Calculated results with some random noise added

According to approximate HSE06, a nearest-neighbor Ti_In–Mg_In pair in bixbyite In2O3 has a complex binding energy for Mg_In^0 + Ti_In^+ -> (Mg_In-Ti_In)^+ (isolated defects minus complex) of 0.31 eV.
According to approximate HSE06, a nearest-neighbor Mg_Si–Ge_Si pair in α-quartz SiO2 (remark: the host may rearrange around Ge_Si–Mg_Si(+2); the host may rearrange around Mg_Si(+1); a lower state of Mg_Si(+1) may be missing) has a complex binding energy for Ge_Si^0 + Mg_Si^+ + h⁺ -> (Ge_Si-Mg_Si)^2+ (isolated defects minus complex) of 0.3 eV.
According to approximate HSE06, a nearest-neighbor Li_i–S_O pair in beta-Ga2O3 in C2/m has a complex binding energy for E_F = E_v + E_g/2 (isolated defects minus complex) of -0.22 eV.
At the approximate HSE06 level, Cl on S's site next to a vacancy of W in 2H-WS2 in P63/mmc shows a complex binding energy for Cl_S^0 + V_W^2- -> (Cl_S-V_W)^2- (isolated defects minus complex) of 2.67 eV.
According to approximate HSE06, a nearest-neighbor P_C–Be_Si pair in 4H-SiC in P63mc has a complex binding energy for neutral defects (isolated defects minus complex) of 4.3 eV.
According to approximate HSE06, a nearest-neighbor Y_Zr–C_O pair in monoclinic ZrO2 (remark: C_O–Y_Zr(+5) may not be converged; C_O(+6) may not be converged) has a complex binding energy for C_O^6+ + Y_Zr^- -> (C_O-Y_Zr)^5+ (isolated defects minus complex) of 1.73 eV.
According to approximate HSE06, a nearest-neighbor Sr_Hf–Sr_Hf pair in HfZrO4 in Pc (ordered alloy) (remark: the host may rearrange around Sr_Hf–Sr_Hf(0)) has a complex binding energy for neutral defects (isolated defects minus complex) of 1.1 eV.
According to approximate HSE06, a nearest-neighbor H_i–Li_Zn pair in wurtzite ZnO (remark: Li_Zn probably holds its hole too weakly here) has a complex binding energy for Li_Zn^- + H_i^+ -> (Li_Zn-H_i)^0 (isolated defects minus complex) of 1.26 eV.
According to approximate HSE06, a vacancy of Si next to interstitial H in β-Si3N4 in P63/m (remark: v_Si(-4) may not be converged; v_Si can rearrange into a lower defect) has a complex binding energy for V_Si^4- + H_i^+ -> (V_Si-H_i)^3- (isolated defects minus complex) of 5.04 eV.
According to approximate HSE06, As on Si's site next to Zn on Si's site in diamond cubic Si in Fd-3m has a complex binding energy for neutral defects (isolated defects minus complex) of 1.96 eV.
According to approximate HSE06, Hf on Y's site next to Si on Y's site in cubic Y2O3 in Ia-3 has a complex binding energy for Hf_Y^+ + Si_Y^- -> (Hf_Y-Si_Y)^0 (isolated defects minus complex) of 0.57 eV.
At the approximate HSE06 level, a nearest-neighbor V_Al–Ga_Al pair in corundum (Al2O3) (remark: Ga_Al–v_Al(+2) can rearrange into a lower defect; Ga_Al–v_Al can rearrange into a lower defect; v_Al(+2) can rearrange into a lower defect; the host may rearrange around v_Al(+2); v_Al can rearrange into a lower defect) shows a complex binding energy for Ga_Al^0 + V_Al^2+ -> (Ga_Al-V_Al)^2+ (isolated defects minus complex) of -0.39 eV.
At the approximate HSE06 level, Be on Ga's site next to Mn on Ga's site in wurtzite GaN in P63mc shows a complex binding energy for E_F = E_v + E_g/2 (isolated defects minus complex) of 0.08 eV.
At the approximate HSE06 level, a nearest-neighbor N_i–Ti_Hf pair in monoclinic HfO2 (remark: Ti_Hf–N_i(+5) may not be converged; Ti_Hf–N_i can rearrange into a lower defect; N_i can rearrange into a lower defect) shows a complex binding energy for Ti_Hf^+ + N_i^3+ + h⁺ -> (Ti_Hf-N_i)^5+ (isolated defects minus complex) of 1.44 eV.
According to approximate HSE06, a nearest-neighbor N_B–Be_B pair in h-BN in P63/mmc has a complex binding energy for E_F = E_v + E_g/2 (isolated defects minus complex) of 0.82 eV.
At the approximate HSE06 level, Ga on Al's site next to Hf on Al's site in wurtzite AlN in P63mc shows a complex binding energy for neutral defects (isolated defects minus complex) of 0.36 eV.
According to approximate HSE06, a nearest-neighbor H_i–Si_Al pair in zinc-blende AlAs has a complex binding energy for Si_Al^+ + H_i^- -> (Si_Al-H_i)^0 (isolated defects minus complex) of 1 eV.
According to approximate HSE06, a nearest-neighbor Sn_Ge–Al_Ge pair in Ge-I has a complex binding energy for Al_Ge^- + Sn_Ge^0 -> (Al_Ge-Sn_Ge)^- (isolated defects minus complex) of -0.23 eV.
At the approximate HSE06 level, a nearest-neighbor V_Ga–C_As pair in zinc-blende GaAs (remark: C_As–v_Ga can rearrange into a lower defect; v_Ga can rearrange into a lower defect) shows a complex binding energy for C_As^- + V_Ga^0 -> (C_As-V_Ga)^- (isolated defects minus complex) of -0.33 eV.
According to approximate HSE06, Na on Sr's site next to Sc on Ti's site in tetragonal SrTiO3 in I4/mcm (remark: sensitive to the host's soft mode; the perfect host can distort, which the reference lacks; the host may rearrange around Na_Sr–Sc_Ti(0)) has a complex binding energy for neutral defects (isolated defects minus complex) of 1.11 eV.
According to approximate HSE06, a nearest-neighbor Ga_Cd–Ag_Cd pair in cubic CdTe has a complex binding energy for neutral defects (isolated defects minus complex) of 1.47 eV.
At the approximate HSE06 level, Hf on In's site next to Zn on Ga's site in InGaZnO4 in P2/m (an ordered alloy) shows a complex binding energy for Hf_In^+ + Zn_Ga^- -> (Hf_In-Zn_Ga)^0 (isolated defects minus complex) of -0.03 eV.
At the approximate HSE06 level, N on C's site next to Sn on C's site in C in Fd-3m shows a complex binding energy for N_C^+ + Sn_C^0 -> (N_C-Sn_C)^+ (isolated defects minus complex) of 1.53 eV.
At the approximate HSE06 level, Be on In's site next to C on P's site in zinc-blende InP in F-43m shows a complex binding energy for Be_In^- + C_P^- + h⁺ -> (Be_In-C_P)^- (isolated defects minus complex) of -0.11 eV.